These calculated values have been blurred a little, so none is exact

Crystal & Symmetry & Case & Method & Remark & Result \\
\hline
alpha-quartz SiO2 & P3221 & B on Si's site next to B on Si's site & approximate HSE06 & the host may rearrange around B_Si–B_Si(0) & binding energy for E_F pinned at the valence band's top 1.55 eV \\
monoclinic HfO2 & P21/c & Nb_Hf substitution paired with a H atom at an interstitial site & approximate HSE06 & - & neutral-state association energy 1.59 eV \\